Provenance: each value below was estimated by a machine-learned model emulating the named method, and none was calculated or measured. Some random noise has been added.

In this work, the relaxed work of adhesion for the Cd(0001)/MoSi2(110) (molybdenum disilicide structure) boundary decorated with N at a coverage of 0.57 ML (remark: not checked against measurements) at the ML-predicted r2SCAN level is 0.8 J/m2.
The ML-predicted HSE06 functional places the binding energy (energy released when two neutral defects form a neutral pair) for bulk 2H-WSe2 with the Sr-on-W substitution sitting right next to a vacancy on the Se sublattice at 1.9 eV.
As for Au substituting for Ge and substitutional Pd on the Ge site in adjacent positions in the SiGe, ordered as zinc blende (the real alloy is random) lattice (remark: all defects neutral), the pair binding energy with ML-predicted HSE06 comes out at about 0.37 eV.
The table lists the ML-predicted HSE06 binding energy (energy released when two neutral defects form a neutral pair) for Zn occupying one Sc site directly beside the N_O substitutional defect in Sc2O3 (Ia-3) as about 0.3 eV.
Estimated defect-defect binding energy for a single N interstitial adjacent to interstitial Zr in BN (P63/mmc) (remark: all defects neutral) (ML-predicted HSE06): about 4.41 eV.
Question: For a pair of adjacent defects in rutile SnO2 comprising Ni at an interstitial site and the Cl_i defect, what is the neutral binding energy (referenced to the two isolated neutral defects, positive if pairing is favoured) in ML-predicted HSE06? Answer: 1.30 eV.
For the neutral-pair binding energy for one Ag atom in place of a host Ge atom and a single Fe atom replacing Ge on neighbouring sites in germanium, the ML-predicted HSE06 value is about 0.6 eV.
According to ML-predicted HSE06, the binding energy (neutral pair relative to its separate neutral parts, positive if bound) for an interstitial Zn atom with a single S interstitial as its nearest neighbour in SiGe, ordered as zinc blende (the real alloy is random) equals 1.4 eV.
We consider the Ag(111)/NiGe(111) (MnP structure) junction incorporating an amount of Cl equivalent to 0.55 ML (remark: not checked against measurements), for which the ML-predicted r2SCAN impurity-modified work of separation is about 0.5 J/m2.
The ML-predicted r2SCAN value of the segregation energy (negative when the best interface site is more stable than a site inside the semiconductor) for an interface between ErS (relaxed from COD 1527342) and SiGe(110) containing substitutional Mg (remark: an idealized interface) is -2.4 eV.
When a single N atom replacing Si at the buried interface of PdSi (MnP type)-covered Si(110) (remark: an idealized interface) is treated with ML-predicted r2SCAN, the segregation energy (final minus initial energy as the dopant leaves the semiconductor interior for the best interface site) is -2.2 eV.
Within the ML-predicted r2SCAN approximation, the segregation energy per dopant atom for the Ta_i defect at the Si(111) face beneath a layer of MoNi4 (relaxed from COD 1523776) (remark: an idealized interface) takes the value about -3.18 eV.
